C7H11ClN2O2S (P-1) | ML-r²SCAN+rVV10 shifted to the HSE06 gap | α_dir(589 nm): 0.0 per μm
Rb8OBr3Cl3 (R-3m) | ML-r²SCAN+rVV10 shifted to the HSE06 gap | α_dir(589 nm): 0.0 per μm
Na2NpBr6 (P42/mnm) | ML-r²SCAN+rVV10 shifted to the HSE06 gap | α_dir(589 nm): 0.0 per μm
Ge2SnSe6 (Ibam) | ML-r²SCAN shifted to the HSE06 gap | α_dir(589 nm): 0.4 per μm